Surrogate-model predictions

4H-silicon carbide, lithium-carbon pair (Li_Si–C_Si); ML-HSE06 hybrid DFT (remark: shallow levels aren't counted); (0/1-) thermodynamic transition level above the valence band edge: 0.81 eV
baddeleyite (zirconium dioxide), interstitial vanadium atom paired with a manganese dopant on a zirconium site; ML-predicted HSE06 hybrid DFT (remark: shallow levels aren't counted); (3+/2+) thermodynamic transition level above the valence band edge: 0.88 eV
β-gallium(III) oxide [C2/m], copper-molybdenum pair (Cuᵢ–Mo_Ga); ML-predicted HSE06 hybrid DFT (remark: shallow levels aren't counted); (2+/1+) thermodynamic transition level above the valence band edge: 2.75 eV
InGaZnO₄ (IGZO) [P2/m], lithium-germanium pair (Li_Zn–Ge_In), modeled as an ordered alloy; surrogate HSE06 hybrid DFT (remark: shallow levels aren't counted); (1+/0) thermodynamic transition level above the valence band edge: 0.33 eV
hexagonal boron nitride, iron-strontium pair (Feᵢ–Sr_B); ML-predicted HSE06 hybrid DFT (remark: shallow levels aren't counted); (2+/1+) thermodynamic transition level above the valence band edge: 0.06 eV
diamond cubic silicon [Fd-3m], manganese-carbon pair (Mnᵢ–Cᵢ); ML-predicted HSE06 hybrid DFT (remark: shallow levels aren't counted); (0/1-) thermodynamic transition level above the valence band edge: 1.04 eV
wurtzite zinc oxide, silicon-carbon pair (Si_Zn–C_O); ML-HSE06 hybrid DFT (remark: shallow levels aren't counted); (2+/1+) thermodynamic transition level above the valence band edge: 0.61 eV
alpha-quartz silica [P3₂21], zinc-carbon pair (Zn_Si–C_Si); ML-HSE06 hybrid DFT (remark: shallow levels aren't counted); (0/1-) thermodynamic transition level above the valence band edge: 1.94 eV
wurtzite gallium nitride [P6₃mc], chromium-barium pair (Crᵢ–Ba_Ga); surrogate HSE06 hybrid DFT (remark: shallow levels aren't counted); (3+/2+) thermodynamic transition level above the valence band edge: 0.1 eV
alpha-quartz GeO2 [P3121], K on Ge's site next to Mg on Ge's site; ML-predicted HSE06 hybrid DFT (remark: shallow levels aren't counted); (3-/5-) thermodynamic transition level above the valence band edge: 4.72 eV
molybdenite (molybdenum disulphide) [P6₃/mmc], selenium-copper pair (Se_S–Cu_Mo); estimated HSE06 hybrid DFT (remark: shallow levels aren't counted); (2-/3-) thermodynamic transition level above the valence band edge: 1.38 eV
ceria (cerium dioxide) [Fm-3m], sodium-gallium pair (Naᵢ–Ga_O); estimated HSE06 hybrid DFT (remark: shallow levels aren't counted); (1+/0) thermodynamic transition level above the valence band edge: 2.35 eV
ferroelectric orthorhombic hafnia, vacancy-oxygen pair (v_Hf–O_Hf); ML-HSE06 hybrid DFT (remark: shallow levels aren't counted); (1-/2-) thermodynamic transition level above the valence band edge: 1.66 eV
alpha-Al2O3 [R-3c], Hf on Al's site next to Lu on Al's site; surrogate HSE06 hybrid DFT (remark: shallow levels aren't counted); (1+/0) thermodynamic transition level above the valence band edge: 6.38 eV
rhombohedral perovskite LAO, nickel-zirconium pair (Niᵢ–Zr_La); ML-predicted HSE06 hybrid DFT (remark: shallow levels aren't counted); (2+/1+) thermodynamic transition level above the valence band edge: 3.29 eV
zinc-blende gallium antimonide, silicon-molybdenum pair (Si_Ga–Mo_Ga); ML-estimated HSE06 hybrid DFT (remark: shallow levels aren't counted); (2+/1+) thermodynamic transition level above the valence band edge: 0.16 eV
wurtzite aluminum nitride, nitrogen-arsenic pair (Nᵢ–As_N); ML-predicted HSE06 hybrid DFT (remark: shallow levels aren't counted); (4+/3+) thermodynamic transition level above the valence band edge: 0.25 eV
hexagonal La2O3 [P-3m1], interstitial Li next to interstitial Mn; ML-HSE06 hybrid DFT (remark: shallow levels aren't counted); (0/2-) thermodynamic transition level above the valence band edge: 5.16 eV
zinc-blende ZnS, sodium-silver pair (Na_Zn–Ag_Zn); surrogate HSE06 hybrid DFT (remark: shallow levels aren't counted); (1-/2-) thermodynamic transition level above the valence band edge: 1.17 eV
rutile tin dioxide [P4₂/mnm], vacancy-silicon pair (v_O–Si_Sn); ML-HSE06 hybrid DFT (remark: shallow levels aren't counted); (2+/1+) thermodynamic transition level above the valence band edge: 2.79 eV
anatase titanium dioxide [I4₁/amd], vacancy-zinc pair (v_Ti–Zn_Ti); surrogate HSE06 hybrid DFT (remark: shallow levels aren't counted); (1+/0) thermodynamic transition level above the valence band edge: 0.75 eV
beta-silicon nitride, hydrogen-manganese pair (Hᵢ–Mn_Si); ML-estimated HSE06 hybrid DFT (remark: shallow levels aren't counted); (0/1-) thermodynamic transition level above the valence band edge: 2.4 eV
zircon-type hafnium silicate, chlorine-chlorine pair (Cl_O–Cl_O); ML-predicted HSE06 hybrid DFT (remark: shallow levels aren't counted); (2+/0) thermodynamic transition level above the valence band edge: 5.46 eV
zinc-blende aluminum arsenide [F-43m], chromium-sulfur pair (Crᵢ–S_As); estimated HSE06 hybrid DFT (remark: shallow levels aren't counted); (2+/1+) thermodynamic transition level above the valence band edge: 0.79 eV